Compound & Method & Interface energy [J/m²] \\
\hline
Nb2Se3 on H-terminated diamond(111) & ML-DFT (r2SCAN) & -0.1 \\